These calculated values have been blurred a little, so none is exact

{"formula": "zinc-blende InP", "case": "first-neighbour pair formed by the P_In substitutional defect and the Mg-on-In substitution", "xc": "approximate HSE06", "association energy for Mg_In(-1) + P_In(+1) → Mg_In–P_In(0) [eV]": 0.19}
{"formula": "wurtzite AlN", "sg": "P63mc", "case": "C_N substitution paired with a calcium atom occupying an aluminum site", "xc": "approximate HSE06", "fixed-charge binding energy (q = 0) [eV]": 0.74}